ML-r2SCAN meta-GGA predicts that non-crystalline W₁₁.₃Hf₈.₅Al₈.₂La₃.₅O₆₈.₅ (remark: a learned potential made the glass) has a static dielectric constant of 12.5.
ML-r2SCAN meta-GGA predicts that non-crystalline Si₁₆.₅Ge₁₄.₅W₂.₇O₅₈.₃N₇.₉ (remark: a learned potential made the glass) has a static dielectric constant of 5.66.
ML-r2SCAN meta-GGA predicts that non-crystalline Al₁₆.₁Hf₁₃.₁W₈.₂O₃₇.₅N₂₅ (remark: a learned potential made the glass) has a static dielectric constant of 16.0.
ML-r2SCAN meta-GGA gives non-crystalline HfGeAs (atomic ratio Hf:Ge:As = 44:23:33) (remark: a learned potential made the glass) a static dielectric constant of 18.8.
ML-r2SCAN meta-GGA predicts that non-crystalline Al₃₈Ba₅.₉B₁.₈O₃₁.₅N₂₂.₈ (remark: a learned potential made the glass) has a static dielectric constant of 10.1.
ML-r2SCAN meta-GGA predicts that non-crystalline Al₁₈.₆Si₁₇.₉O₆₃.₆ (remark: a learned potential made the glass) has a static dielectric constant of 5.72.
ML-r2SCAN meta-GGA predicts that non-crystalline Te₂₃Zr₁₀.₃O₆₆.₇ (remark: a learned potential made the glass) has a static dielectric constant of 18.8.
ML-r2SCAN meta-GGA gives non-crystalline Si₁₉Ta₁₀.₅Sr₃.₃O₆₇.₃ (remark: a learned potential made the glass) a static dielectric constant of 8.0.
ML-r2SCAN meta-GGA predicts that amorphous In75Si25 oxide (remark: a learned potential made the glass) has a static dielectric constant of 13.0.
ML-r2SCAN meta-GGA predicts that amorphous Ti78Co15W7 oxide (remark: a learned potential made the glass) has a static dielectric constant of 27.3.
ML-r2SCAN meta-GGA gives non-crystalline La₂₇.₆Bi₁₂.₄O₆₀ (remark: a learned potential made the glass) a static dielectric constant of 23.8.
ML-r2SCAN meta-GGA predicts that non-crystalline SiAsTe (atomic ratio Si:As:Te = 44:29:27) (remark: a learned potential made the glass) has a static dielectric constant of 13.2.